Machine-learning estimates, not calculations

Formula  Method  Remark  Work of separation per unit area [J/m^2]
CrSb(10-10) grown on MnGa(001)  surrogate r2SCAN+rVV10  -  2.67
ZrN(100) grown on AlInN2(010) [wurtzite (10-10)]  surrogate r2SCAN+rVV10  this method failed a lab check: work of separation  2.2
Y4C5(010) grown on Cu3PSe4(010)  surrogate r2SCAN+rVV10  this method failed a lab check: work of separation  3.21
P63/mmc Ru(10-10) on Pnma NiGe(001)  surrogate r2SCAN+rVV10  -  3.71